Approximate values from a learned model for known or invented materials (not first-principles results)

Y₃Sc₃In₆Cu₂Rh₂(001) (space group I4̄m2)
functional: an ML model of the study of adsorption in HSE06 (starting from r2SCAN's structures)
adsorption energy of H by HSE06: -0.42 eV

CuMnSnSe₄ (space group Imma)
functional: ML-r²SCAN
plasma frequency: 2.09 eV

Hg2CdSiS4 (space group Pmn21)
functional: ML-r2SCAN+rVV10
mean lattice thermal conductivity with one isotope of each element at 300 K by the Boltzmann equation in r2SCAN: 0.63 W/(m K)

Ca(110)/Zr₂N₂S(101̄0)
functional: ML-r2SCAN+rVV10 with HSE06 band edges
remark: this method failed a lab check
electron barrier: -0.13 eV

Cu₄GeS₄ (space group P2₁/c), absolute temperature 300 K
functional: ML-r2SCAN+rVV10
isotopically pure lattice thermal conductivity: 1.30 W/(m K)

MnPS₃(001) grown on CdTe(110)
functional: ML-r2SCAN+rVV10
remark: this method failed a lab check
work of separation: 0.19 J/m²

Rb₂AgLuCl₆ (space group Fm3̄m)
functional: ML-r²SCAN
electronic permittivity by r2SCAN: 2.95

ZrF₄ (space group Fdd2), S-for-F substitution (S(F))
functional: ML-r2SCAN with HSE06 band edges
remark: further charges may be stable
transition level above valence band (0/-1): 5.03 eV